Surrogate-model predictions

TaRu(101)/Mg2Ge(110) junction / ML-predicted r²SCAN+rVV10 (remark: this method failed a lab check: work of separation) / work of interfacial separation 3 J/m^2
TmTl(110)/Sb2Te(0001) junction / ML-predicted r²SCAN+rVV10 / work of interfacial separation 1.35 J/m^2
Co2B(101)/BiTi8O7(010) junction / ML-predicted r²SCAN+rVV10 / work of interfacial separation 3.05 J/m^2
V6Si5(011)/TaB(010) junction / ML-predicted r²SCAN+rVV10 / work of interfacial separation 4.75 J/m^2